Properties predicted by machine learning for real and hypothetical materials (not calculations)

| Compound | Functional | Remark | Ev(first layer) - Ev(second layer) [eV] |
|---|---|---|---|
| LaxY1−xScO3 (x = 0.5)–CaHfO3 heterointerface on a (001) K0.5Ag0.5NbO3 substrate | an ML model of a dielectric-dependent hybrid+SOC | this method failed a lab check | 0.50 |
| β-Al0.5In0.5GaO3/β-Ga2O3 on β-In0.5Ga1.5O3(001) | an ML model of a dielectric-dependent hybrid+SOC | this method failed a lab check | 0.11 |